Predictions of a model fitted to DFT:

With ML-r2SCAN, we obtain for Sc3 Te6 Y1 (Pm, monoclinic) a Tr(κL)/3 of the isotopically pure material at room temperature (BTE, r2SCAN functional) of 1.85 W/m·K.